# Neural-network predictions for possibly hypothetical materials (not calculations)

ScHfW3C5 (Pmm2) | ML-r2SCAN | Drude plasma energy ħΩ_p 3.35 eV
garnet-type In2Ca3Si3O12, Sr at the In position | ML-HSE06 (remark: further charges may be stable) | (0/-) defect level above the top of the valence band 0.86 eV